Machine-learning estimates, not calculations

| formula | functional | remark | work of separation [J/m²] |
|---|---|---|---|
| Ni₃Si (111) (Pm3̄m)/BaMg₂Bi₂ (0001) (P3̄m1) junction | surrogate r²SCAN+rVV10 | this method failed a lab check: work of separation | 1.97 |
| IrGe₄ (101̄0) (P3₁21)/V (100) (Im3̄m) junction | surrogate r²SCAN+rVV10 | - | 3.83 |
| P-3m1 Ag2F(10-10) on Pm-3m Pd3Sn(100) | surrogate r²SCAN+rVV10 | - | 2.12 |
| Pd (001) coating on X1 oxyorthosilicate-type La₂SiO₅ (1̄01) | surrogate r²SCAN+rVV10 | this method failed a lab check: a work of adhesion's change between two substrates | 1.17 |
| Ba₃SnO (111) (Pm3̄m)/Hf₃Ge₂ (110) (P4/mbm) junction | surrogate r²SCAN+rVV10 | - | 2.19 |
| Pt₂B (0001) (P6₃/mmc)/Ba₂ZrS₄ (001) (I4/mmm) junction | surrogate r²SCAN+rVV10 | this method failed a lab check: work of separation | 1.4 |
| P-6m2 MoC(10-10) on P63/mmc Be(0001) | surrogate r²SCAN+rVV10 | - | 4.52 |
| Ir (001) coating on Ti-terminated 211 MAX-type Ti₂AlN (0001) | surrogate r²SCAN+rVV10 | this method has passed no lab check, and failed one on pairs that react | 7.34 |
| HoS (100) (Fm3̄m)/SrHfO₃ (010) (Pnma) junction | surrogate r²SCAN+rVV10 | this method failed a lab check: work of separation | 1.31 |
| Pbca ZnSb(001) on P21/c Ba2Bi2O5(100) | surrogate r²SCAN+rVV10 | - | 0.82 |
| Ta₂B (101) (I4/mcm)/NiO (100) (Fm3̄m) junction | surrogate r²SCAN+rVV10 | this method failed a lab check: work of separation | 2.36 |
| Im-3m Mo(111) on P-3m1 Nd2O3(0001) | surrogate r²SCAN+rVV10 | this method failed a lab check: work of separation | 1.72 |
| K₂SO₄ (001) (Pnma)/SeO₂ (100) (P4₂/mbc) junction | surrogate r²SCAN+rVV10 | - | 0.22 |
| Pm-3m SrMg(110) on P213 PtAl(110) | surrogate r²SCAN+rVV10 | - | 2.6 |
| P4/nmm Bi2OS2(001) on I4mm Pb2ZrTiO6(110) [perovskite (100)] | surrogate r²SCAN+rVV10 | - | 1.22 |
| F-43m BN(110) on F-43m LiAlGe(110) | surrogate r²SCAN+rVV10 | - | 0.77 |